# ML estimates for known or invented materials

We ran ML-r2SCAN on the a-ZrO2–CdTa interface (remark: a learned potential made the glass) and found that its unrelaxed work of separation is 0.97 J/m².
We ran ML-r2SCAN on the a-ZrO2–IrRh interface (remark: a learned potential made the glass) and found that its unrelaxed work of separation is 1.81 J/m².
We ran ML-r2SCAN on the a-HfO2–Tl3Zr interface (remark: a learned potential made the glass) and found that its unrelaxed work of separation is 1.02 J/m².
We ran ML-r2SCAN on the a-HfSiO4–Lu3Ir interface (remark: a learned potential made the glass) and found that its unrelaxed work of separation is 2.72 J/m².
We ran ML-r2SCAN on the a-ZrO2–Zr3Os interface, with 2 O/nm² at the interface (remark: a learned potential made the glass) and found that its unrelaxed work of separation is 4.10 J/m².
When the a-Al2O3–crystalline Tc interface is calculated with ML-r2SCAN (remark: a learned potential made the glass), the unrelaxed work of separation is 1.94 J/m².
When the a-HfO2–crystalline TaYN2 interface, with 4.5 O/nm² at the interface is calculated with ML-r2SCAN (remark: a learned potential made the glass), the unrelaxed work of separation is 4.54 J/m².
We ran ML-r2SCAN on Sb3Ru on amorphous HfO2 with 2 O/nm² between them (remark: a learned potential made the glass) and found that its unrelaxed work of separation is 1.14 J/m².
We ran ML-r2SCAN on the a-Al2O3–crystalline WScN2 interface, with 7 O/nm² at the interface (remark: a learned potential made the glass) and found that its unrelaxed work of separation is 3.66 J/m².
When the a-HfSiO4–crystalline Pt3Hf interface is calculated with ML-r2SCAN (remark: a learned potential made the glass), the unrelaxed work of separation is 1.93 J/m².
We ran ML-r2SCAN on the a-SiO2–CdTi interface (remark: a learned potential made the glass) and found that its unrelaxed work of separation is 0.51 J/m².
When the a-HfSiO4–largely disordered RuTc interface is calculated with ML-r2SCAN (remark: a learned potential made the glass), the unrelaxed work of separation is 1.35 J/m².